Surrogate-model predictions

According to ML-r2SCAN+rVV10, AlInAs2(100) [zincblende (110)] on a SrBiO3(011) substrate has a separation work of 1.5 J/m2.
According to ML-r2SCAN+rVV10, tetragonal YSi2(001) on a NaHoS2(10-14) substrate (remark: this method failed a lab check: work of separation) has a separation work of 0.7 J/m2.
At the ML-r2SCAN+rVV10 level, PaIr3(100) on a La2O2Te(102) substrate (remark: this method failed a lab check: work of separation) shows a separation work of 1.6 J/m2.
At the ML-r2SCAN+rVV10 level, TaRu(101) on a Co2Si(101) substrate shows a separation work of 5 J/m2.